Estimates, from a fitted model

For each compound: ML-estimated band gap [eV]; ML-estimated Debye temperature Θ_D [K]; ML-estimated heat conductivity [W m⁻¹ K⁻¹]; ML-estimated heat of formation [eV per atom]; ML-estimated volume per atom [Å³ per atom]
Cr2Co0.99Ni0.01O4 is 2.79 580 9 -2.12 10.3
Ba2Ga4TeW2O16 is 3.89 310 1.3 -2.31 14.6
CuRh0.48Pt1.52S4 is 0.58 280 4.4 -0.43 17.5
GaAg1.75Bi5.75S6.49Se4.51 is 0.91 180 0.51 -0.37 25
Ba1.01Ag0.9Pt0.1Sb is 0.63 210 1.5 -0.83 31
BaBeSe4Sn (Ama2) is 2.24 200 0.9 -1.15 28
TlBiHf2Te6 is 0.36 150 0.68 -0.65 32
SbBi3GeSe7 is 0.49 180 0.62 -0.31 27
CdNa2GeS4 is 2.93 240 1.5 -0.95 24
Gd2C2N4O is 4.14 360 4.0 -1.40 12.8
IrLaPb3O6 (R-3c) is 1.49 240 1.3 -1.67 15.9
Al4SrS7 is 4.10 330 1.3 -1.58 22
Sr2Sb1.9Ir0.1O2Se3 is 1.45 200 0.9 -1.64 24
Zn4CdAl2Te8 is 2.25 200 1.9 -0.58 29
Ga1.95Cu0.09S2.91 is 2.69 310 2.8 -0.98 21
Mn0.9Zn0.1Se is 2.83 220 2.7 -0.82 23
Mg0.03Hg0.97Cr2S4 is 1.36 240 2.4 -0.77 19.1
Mo2Mg3Sr6As3P7 is 0.86 300 1.7 -0.95 24
H2CrICl3O3 is 2.14 220 1.4 -0.96 17.3
BaIn2(V2O7)2 (C2/c) is 2.48 340 2.8 -2.42 15.0
Sr2.82Co0.18Se3IO8 is 3.44 270 1.4 -1.97 17.5
Ca7Ga3Os4O20 is 1.32 450 3.1 -2.33 11.5
Mg0.6Cu0.4Al2O4 is 3.22 750 7.0 -3.12 9.5
Si0.9Sn0.1GeS4 is 3.33 280 2.6 -0.63 24